Rough figures, taken from calculations and perturbed at random

approximate HSE06 run on SnO, Pd_int carrying total charge 0, tetragonal finished: long-range migration barrier (within the (0 0 1) plane) = 0.55 eV
approximate HSE06 run on diamond-cubic Ge, S substituting for Ge as a nearest neighbour of one As atom in place of a host Ge atom (remark: at or just beyond a band edge in HSE06) finished: +1/-1 thermodynamic level (from VBM) = 0.86 eV
approximate HSE06 run on 4H-SiC, C vacancy beside B on the C site finished: 0/-1 charge-state transition energy above the VBM = 1.69 eV
approximate HSE06 run on monoclinic HfO2 in P21/c, complex of barium at a hafnium site and a W_Hf substitution finished: -1/-2 ionization level above the VBM = 4.15 eV
approximate HSE06 run on wurtzite AlN in P63mc, extra, interstitial hydrogen atom paired with an extra, interstitial nitrogen atom finished: +1/0 ionization level above the VBM = 1.91 eV
approximate HSE06 run on alpha-quartz SiO2 in P3221, nearest-neighbor pair of a vacancy on the Si site and Ge on the Si site (remark: a lower state of Ge_Si–v_Si(+1) may be missing; Ge_Si–v_Si can rearrange into a lower defect) finished: thermodynamic charge transition level (+1/0) from the valence band = 1.07 eV
approximate HSE06 run on α-Al2O3, yttrium on the aluminum site next to an extra, interstitial oxygen atom (remark: Y_Al–O_i(-2) is lower with its parts further apart) finished: pair binding energy (Y_Al(0) + O_i(-2) → Y_Al–O_i(-2)) = 0.79 eV
approximate HSE06 run on monoclinic ZrO2, Nb_Zr-Sc_Zr complex finished: charge-conserving binding energy for Nb_Zr(0) + Sc_Zr(-1) → Nb_Zr–Sc_Zr(-1) = -0.08 eV
approximate HSE06 run on Si-I, Au on Si's site next to interstitial Li finished: +1/0 level relative to the VBM = 0.21 eV
approximate HSE06 run on wurtzite GaN in P63mc, nearest-neighbour configuration of Be substituting for Ga and the Mg_Ga substitutional defect finished: pair binding energy at total charge -1 = -0.04 eV
approximate r2SCAN run on NiSi2 in Fm-3m, Ag migration by the vacancy mechanism, fluorite-type, on Ni's site, paired with a vacancy of Ni (remark: In r2SCAN the search met a form with two or more host atoms on other elements' sites, 3.2 eV under the path's top) finished: migration barrier (in all three dimensions) = 4.05 eV
approximate HSE06 run on zincite (ZnO), magnesium substituting for zinc beside substitutional silver on the zinc sublattice finished: binding energy of the pair in charge state 0 = 0.04 eV
approximate HSE06 run on quartz-type GeO2, Hf substituting for Ge adjacent to the V_Ge defect (remark: v_Ge can rearrange into a lower defect) finished: binding energy of the 0 complex = 1.66 eV
approximate HSE06 run on SiGe, ordered as zinc blende (the real alloy is random), Sn in place of one Ge atom paired with a missing Si atom (remark: Sn_Ge(0) can rearrange into a lower defect) finished: reaction energy gain for Sn_Ge(0) + v_Si(+1) → Sn_Ge–v_Si(+1) = 0.67 eV
approximate HSE06 run on bixbyite In2O3 in Ia-3, nearest-neighbor pair of Zn at an In site and Zn substituting for In (remark: the host may rearrange around Zn_In–Zn_In(+2); the host may rearrange around Zn_In(+1)) finished: binding energy of the complex formed via Zn_In(+1) + Zn_In(+1) → Zn_In–Zn_In(+2) = 0.81 eV
approximate HSE06 run on Sc2O3 in Ia-3, Pt on interstitial sites carrying total charge +2, bixbyite finished: diffusion barrier (in all three dimensions) = 1.61 eV
approximate r2SCAN run on Ga2O3 in C2/m, substitutional Ca on the Ga sublattice diffusing with a Ga vacancy in charge state -4, β-phase (remark: The guest and the vacancy have formal charges of one sign, so they may repel, and be kept together only by the definition; In r2SCAN a form with the empty site further from the guest, or the host further rearranged, lies up to 0.5 eV below the lowest compact form; The r2SCAN search in 90 sites also met a path whose top is at only about 1.8 eV) finished: migration barrier (along [0 1 0]) = 2.26 eV
approximate HSE06 run on orthorhombic Si2N2O, vacant nitrogen site beside oxygen substituting for nitrogen finished: 0/-1 thermodynamic level (from VBM) = 5.39 eV
approximate HSE06 run on cubic Y2O3 in Ia-3, nearest-neighbour configuration of substitutional Si on the Y site and interstitial O finished: fixed-charge binding energy (q = -3) = -0.32 eV
approximate HSE06 run on anatase TiO2 in I41/amd, Y_Ti-Y_Ti complex (remark: the host may rearrange around Y_Ti–Y_Ti(+1)) finished: +1/0 charge-state transition energy above the VBM = 1.01 eV
approximate HSE06 run on h-BN in P63/mmc, interstitial hydrogen beside substitutional carbon on the nitrogen sublattice (remark: C_N–H_i(-2) is lower with its parts further apart) finished: 0/-2 transition level relative to the CBM (downward) = 0.76 eV
approximate HSE06 run on La2O3, H_i^-1, hexagonal finished: migration barrier (within the (0 0 1) plane) = 1.52 eV
approximate HSE06 run on zinc-blende ZnS, Ag_Zn-V_Zn complex (remark: Ag_Zn–v_Zn can rearrange into a lower defect) finished: binding energy (positive if they attract) (Ag_Zn(-1) + v_Zn(0) → Ag_Zn–v_Zn(-1)) = 0.9 eV
approximate HSE06 run on rhombohedral LaAlO3, F_O-Hf_Al pair finished: binding energy, neutral complex from neutral partners = -0.81 eV
approximate r2SCAN run on LiTaO3 in R3c, interstitial B diffusion, rhombohedral, charge +3 finished: migration barrier (along [1 2 -1]) = 1.23 eV
approximate HSE06 run on rock-salt MgO, missing O atom beside Na replacing a Mg atom finished: charge-neutral pair binding energy = 3.78 eV